Estimates, from a fitted model

# ML-estimated bandgap [eV]; ML-estimated bulk modulus [gigapascals]; ML-estimated melting point T_m [K]; ML-estimated volume per atom [Å³ per atom]
Cu0.88Ag0.055Tl0.045InTe2 (I-42d) is 1.0 41 993 30
ZrTi0.9Si0.1O4 is 3.6 180 2033 11.1
Cs2AgBi0.14Sb0.86Br6 is 2.1 23 802 36
Cd0.2Ga0.9Sb0.8Te0.1 is 0.69 55 911 29
Li2Ga2SiTe6 is 1.6 26 904 29
Gd2Fe0.85Ga0.15CrO6 is 2.1 190 2161 11.4
Cd0.94Cu0.06S is 2.3 59 1445 24
Si0.94Ge0.06O2 is 8.1 44 1415 12.8
Li4.08Al0.92TeO6 is 5.1 100 1419 9.1
potassium oxide (K2O5) is 2.0 20 607 17.3
ErIO is 4.5 41 1727 23
BaMg0.4BiMn0.6F is 0.57 42 1262 26
Fe2.55Si0.45O4 is 1.9 170 1636 10.5
CdCsAsO3 is 3.5 40 1072 19.1
YRh3O6 is 1.6 210 1885 11.2
rubidium zinc selenide (Rb2ZnSe2) is 3.4 22 1094 32
rubidium aluminum telluride (RbAlTe2) is 2.6 16 1065 36
GaSm4As3S12 is 2.0 50 1228 23
Cd0.07In0.9Te0.1As0.93 is 0.54 57 1099 28
Al0.9Mn0.1N is 5.1 200 2386 10.8
Nb2AgNa3Ge2O11 is 3.3 80 1224 13.2
GdCl0.03F2.97 is 8.3 100 1446 12.7
zinc iron bromide (ZnFe2Br6) is 3.8 17 739 27
europium selenide (Eu2Se5) is 0.9 45 1310 25
Cu4Ge7S16 is 1.7 39 929 21
Ba10Ge16Al6O51 is 5.0 90 1671 14.5
Rb0.02Cs0.98GdCdTe3 is 2.1 19 1325 37
PrMgGaSe3.96S0.04 is 2.2 47 1340 25
Na3CuB5O10 is 2.9 56 1111 10.8
strontium zirconium selenide (SrZrSe3) is 1.2 61 1602 26
Ba3B2N3.6O0.4 is 3.2 60 1530 18.8
neodymium strontium niobium oxide (NdSr3Nb3O12) is 4.2 120 1855 13.7